{"compound": "YPd5Hf", "space_group": "P1", "method": "ML-r2SCAN", "K_0 [GPa]": 151}
{"compound": "BeGe2P2", "space_group": "Pnna", "system": "(010)-oriented surface", "method": "ML-r²SCAN+rVV10", "surface formation energy [J m-2]": 1.0}
{"compound": "ordered Ga0.2Al0.8P", "space_group": "Imm2", "system": "germanium replacing phosphorus", "method": "ML-HSE06", "remark": "further charges may be stable", "E(-/0) - E_VBM [eV]": 0.8}
{"compound": "Co4Ir4Pt", "space_group": "I4/mmm", "method": "ML-r2SCAN", "K_0 [GPa]": 267}
{"compound": "BaMg2Al2N4", "space_group": "Cc", "method": "ML-r2SCAN", "ε_∞ (r2SCAN)": 5.2}
{"compound": "Li5CaTlCdSe3O15", "space_group": "P-1", "method": "ML-PBEsol", "estimated E_gap [eV]": 2.1}
{"compound": "a-Tm0.9Zn0.1O1.45–single-layer WS2 interface", "method": "ML-r²SCAN with hybrid band edges", "remark": "a learned potential made the glass; this method failed a lab check; 4f levels left out", "electron tunneling barrier [eV]": 2.7}
{"compound": "Rb2CuGeO4", "space_group": "P-1", "method": "ML-r2SCAN", "formation enthalpy [eV per atom]": -1.6}
{"compound": "Ga0.0625Al0.9375P/Hg0.0625Zn0.9375S0.5625Te0.4375 heterostructure on InP(001)", "method": "ML-HSE06+SOC", "remark": "this method failed a lab check", "valence band offset (first layer relative to the second layer) [eV]": -0.2}
{"compound": "Gd6CoF10", "space_group": "P-1", "system": "calculated at 300 K", "method": "ML-r²SCAN+rVV10", "lattice contribution to thermal conductivity in the isotopically pure limit [W/m-K]": 2.2}
{"compound": "Ag2GaBSe4", "space_group": "I-4", "method": "ML-r2SCAN", "ε(0)": 10}
{"compound": "Sr24As15I2Br", "space_group": "I-4", "method": "ML-r²SCAN+rVV10", "modulus of rigidity (G) [GPa]": 22}
{"compound": "Y2Hf2Ni3", "space_group": "C2/m", "system": "(31-1)-oriented surface", "method": "an ML model of the study of adsorption in HSE06+D4 (starting from r²SCAN's structures)", "hydrogen adsorption energy E_ads at the HSE06-D4 level [eV]": -1.2}
{"compound": "a-Sb–S (11 at.% Sb and 89 at.% S)", "method": "ML-r²SCAN+rVV10", "remark": "a learned potential made the glass", "density [g cm⁻³]": 2.5}
{"compound": "crystalline Ni3Zr on amorphous ZrO2 with 2 O/nm² between them", "method": "ML-r2SCAN", "remark": "a learned potential made the glass; this method failed a lab check", "effective work function (EWF) [eV]": 3.8}
{"compound": "AgAsO2", "space_group": "C2", "method": "ML-r2SCAN", "modulus of rigidity (G) [GPa]": 14}